Formula	Symmetry	Theory	Remark	Result
Ge4Ir3La2Mn(112) slab	No. 115	ML-RPBE	-	nitrogen adsorption energy calculated with the RPBE functional -0.14 eV
Zn0.4375Cd0.5625Se/In0.4375Ga0.5625As on AlAs0.4375Sb0.5625(001)	-	ML-HSE06 + SOC	this method failed a lab check	Ec(second layer) - Ec(first layer) -0.25 eV
P-3m1 SrMg2As2(0001) on P212121 As2O5(100)	-	ML-r²SCAN+rVV10 with HSE06 band edges	-	Ev(film) - Ev(substrate) 3.17 eV
Ga3OPt2(112) slab	No. 12	an ML model of the study of adsorption in HSE06 (starting from r²SCAN+rVV10's structures)	-	HSE06-calculated sulfur adsorption energy ΔE_S -0.68 eV